Compound  Space group  Case  Functional  Remark  Result
NaLuS2 (0001) deposited on RbLuO2 (0001)  -  -  ML-r2SCAN+rVV10  this method failed a lab check  work of separation 1.26 J/m²
amorphous Ge28Te50S22  -  -  ML-r2SCAN+rVV10  a learned potential made the glass  formation energy -0.05 eV/atom
EuNO5H2  P21, #4  (100) surface plane  ML-r2SCAN+rVV10  -  surface energy 0.45 J/m2
tungsten(III) chloride  P-31c, #163  -  ML-r2SCAN+U+rVV10 and HSE06  -  static dielectric constant 5.00
Si0.8125Ge0.0625Sn0.125/SiGe (Ge content 71.875%) interface, (001) orientation, at the in-plane lattice constant of Si0.1875Ge0.8125  -  -  ML-HSE06 + spin-orbit coupling  this method failed a lab check  hole barrier from the first layer into the second -0.21 eV
AlZn2CuSe4  I-42m, #121  Ni_Al  ML-r2SCAN with HSE06 band edges  further charges may be stable  transition level above valence band (0/-1) 1.00 eV
a-SiO2/a-HfO2 (oxide layer: 75% Al + 25% Ba)  -  -  ML-r²SCAN  a learned potential made the glass; this method failed a lab check; the HfO2 is largely crystalline  threshold shift -0.402 V
BeZn2BaO4  I-42m, #121  (101) surface plane  ML-r²SCAN  -  ionization energy 3.95 eV
ZnY  Pm-3m, #221  -  ML-r²SCAN  -  bulk modulus 65 GPa
GST-147  P-3m1, #164  -  ML-vdW-DF-cx  -  formation energy -0.11 eV/atom
amorphous C93H7 (2.359 g/cm3)  -  -  ML-r2SCAN+rVV10  a learned potential made the glass  Young's modulus 309 GPa
amorphous Al15Se63Te22  -  -  ML-r2SCAN+rVV10  a learned potential made the glass  formation energy -0.22 eV/atom